# Learned estimates of DFT results for possibly hypothetical materials

CsAlVGaF9 (space group P21), (10-1) surface by ML-DFT-r2SCAN → surface formation energy 0.49 J m-2
In0.5625Ga0.4375As0.8125Sb0.1875/In0.125Al0.875As0.125Sb0.875 heterojunction on InP(001) by ML-HSE06 + SOC (remark: this method failed a lab check) → barrier height for electrons going from the first layer to the second layer 0.84 eV
amorphous SiO2–HfO2 dielectric stack incorporating a layer of Li–Sc–O with cation fractions of 75% Li and 25% Sc by ML-DFT-r2SCAN (remark: a learned potential made the glass; this method failed a lab check; the HfO2 is largely crystalline) → threshold voltage shift -0.715 V
HfAg6Cd (space group C2/m) by ML-DFT-r2SCAN → formation energy 0.00 eV/atom